Calculated results with some random noise added

Task: estimate the approximate hybrid DFT (HSE06) result for Mg interstitial migration in ZnO (P6_3mc) (wurtzite, q = +2).
Answer: E_m in the (0 0 1) plane 0.99 eV